| formula | space group | case | functional | remark | result |
|---|---|---|---|---|---|
| amorphous SiO2/HfO2 with an oxide layer of 50% Gd and 50% Nd | - | - | ML-r²SCAN | a learned potential made the glass; this method failed a lab check; the HfO2 is largely crystalline | change in threshold voltage -0.52 V |
| Mg3Cu9Pd4O16 | I-42m | - | ML-r²SCAN+U | - | predicted energy gap 0.2 eV |
| AuY in contact with SiO2 | - | - | ML-r²SCAN | a learned potential made the glass | unrelaxed W_sep 2.0 J m⁻² |
| CsSi4AsPb3O14 | No. 1 | - | ML-r²SCAN | - | enthalpy of formation -2.3 eV per atom |
| AgMn4Se8(110) slab | No. 216 | - | ML-r²SCAN+rVV10 | - | surface energy σ 0.5 J m⁻² |
| CsRb2SrBr5(001) slab | No. 2 | from the bulk band edges | ML-r²SCAN+rVV10 | - | VBM depth below vacuum 6.0 eV |
| Th3GeSi4 | No. 190 | neutral Ge vacancy, Ge-rich regime | ML-r²SCAN | - | defect formation energy 1.2 eV |
| 1L arsenene contacted by Ga (010) | - | - | ML-r²SCAN+rVV10 with HSE06 band edges | this method failed a lab check | electron Schottky barrier 0.7 eV |
| Sc2NbO3(PO4) | Cm | - | ML-r²SCAN+U | - | hole eff. mass 4 m₀ |
| a-SiO2–Al2O3 (98 mol% SiO2, 2 mol% Al2O3) | - | - | an ML model of a learned potential | - | dens. 2.2 g/cc |
| CaMgPb(112) slab | No. 139 | - | ML-r²SCAN | - | surface energy σ 0.7 J m⁻² |
| CoRhGe(110) slab | No. 46 | - | ML-r²SCAN | - | electron work function 4.7 eV |